# Predictions of a model fitted to DFT for real and hypothetical materials (not simulated directly)

Within ML-r²SCAN, Ti$_5$HfN$_6$ [C2/m] is found to have a bulk resistivity at room temperature of 21.4 μΩ cm.
Within ML-r²SCAN, GePbSiO$_6$ [P1] is found to have a formation energy of -1.84 eV/atom.
Within ML-r²SCAN, a BaRuZnP(0 1 0) slab [Amm2] is found to have an O adsorption energy (r2SCAN) of -1.50 eV.
Within ML-rev-vdW-DF2, La3Sc3Al5Te5 [P4mm] is found to have a formation energy of -0.92 eV/atom.